Machine-learning estimates, not calculations

cadmium sulfide (100) (F-43m) with a silver(100) (Fm-3m) overlayer
functional: ML-estimated r²SCAN+rVV10
remark: this method failed a lab check: work of separation
work of interfacial separation: 0.99 J/m^2

nickel(100) (Fm-3m) with a niobium arsenide (103) (I4_1md) overlayer
functional: ML-estimated r²SCAN+rVV10
work of interfacial separation: 3.32 J/m^2

P21/c MoO2(010) on P63/mmc Os(10-11)
functional: ML-estimated r²SCAN+rVV10
work of interfacial separation: 2.76 J/m^2

nickel antimonide (10-11) (P6_3/mmc) with a NbRh3(100) (Pm-3m) overlayer
functional: ML-estimated r²SCAN+rVV10
work of interfacial separation: 3.56 J/m^2

Mg4Nb2O9(0001) (P-3c1) with a lithium(111) (Im-3m) overlayer
functional: ML-estimated r²SCAN+rVV10
remark: this method failed a lab check: work of separation
work of interfacial separation: 1.5 J/m^2

Ta2Se(001) (P4/nmm) with a beryllium(10-10) (P6_3/mmc) overlayer
functional: ML-estimated r²SCAN+rVV10
work of interfacial separation: 0.65 J/m^2

pentamolybdenum trisilicide (100) (I4/mcm) with a molybdenum(100) (Im-3m) overlayer
functional: ML-estimated r²SCAN+rVV10
work of interfacial separation: 4.9 J/m^2

yttrium fluoride (111) (Pnma) with a KHoS2(10-11) (R-3m) overlayer
functional: ML-estimated r²SCAN+rVV10
work of interfacial separation: 0.88 J/m^2

hafnium dodecaboride (100) (Fm-3m) with an Y2BiO2(103) (I4/mmm) overlayer
functional: ML-estimated r²SCAN+rVV10
work of interfacial separation: 1.75 J/m^2

SiC2N4(110) (Pn-3m) with an AlInP2(100) (P-4m2) [zincblende (110)] overlayer
functional: ML-estimated r²SCAN+rVV10
work of interfacial separation: 0.54 J/m^2

lead selenide (100) (Fm-3m) with a niobium monoxide (100) (Pm-3m) overlayer
functional: ML-estimated r²SCAN+rVV10
remark: this method failed a lab check: work of separation
work of interfacial separation: 1.92 J/m^2

cadmium telluride (110) (F-43m) with a TiW(100) (Fd-3m) [bcc (100)] overlayer
functional: ML-estimated r²SCAN+rVV10
remark: this method failed a lab check: work of separation
work of interfacial separation: 1.82 J/m^2